Estimated by a model fitted to DFT

Formula  Space group  Case  Method  Remark  Result
diamond-cubic Ge  -  Zr on Ge's site next to interstitial Co  ML-estimated HSE06  -  Fermi-level-dependent binding energy at the valence band's top 0.25 eV
Y2O3  Ia-3  S on interstitial sites in the -2 charge state, bixbyite  ML-HSE06  -  diffusion barrier 1.62 eV
wurtzite GaN  -  nearest-neighbor pair of substitutional tungsten on the gallium sublattice and calcium in place of one gallium atom  estimated HSE06  -  binding energy (positive if they attract) (Fermi level at the valence band's top) 1.08 eV
monoclinic HfO2  P21/c  substitutional Lu on the Hf sublattice beside Hf at an O site  ML-predicted HSE06  -  charge-neutral pair binding energy 4.05 eV
fluorite CaF2  -  Cd at a site normally held by Ca next to a single Mn atom replacing Ca  ML-predicted HSE06  -  energy gain upon Cd_Ca(0) + Mn_Ca(+1) → Cd_Ca–Mn_Ca(+1) 0.29 eV
β-Si3N4  P63/m  As atom occupying a Si site paired with the N vacancy  estimated HSE06  shallow levels aren't counted  transition level above valence band (0/-2) 3.99 eV
baddeleyite (ZrO2)  -  Ga-on-Zr substitution and the S-on-O substitution on neighbouring sites  surrogate HSE06  shallow levels aren't counted  transition level above valence band (+3/+1) 1.94 eV
α-Al2O3  -  Li replacing an Al atom next to an O atom at an interstitial site  ML-HSE06  -  binding energy with pair and constituents neutral 2.15 eV
beta-Ga2O3  -  interstitial O beside an O atom occupying a Ga site  surrogate HSE06  shallow levels aren't counted  position of the +1/0 level above the VBM 2.09 eV
4H-SiC  -  Al on C's site next to Ge on Si's site  surrogate HSE06  shallow levels aren't counted  +1/0 level, VBM-referenced 0.85 eV
bixbyite In2O3  -  1NN complex of substitutional Br on the O site with a single Ga atom replacing In  ML-HSE06  shallow levels aren't counted  energy of the +3/+1 transition below the conduction band bottom 2.15 eV
alpha-quartz SiO2  P3221  Ba on Si's site next to Re on Si's site  ML-predicted HSE06  shallow levels aren't counted  transition level above valence band (+2/+1) 1.26 eV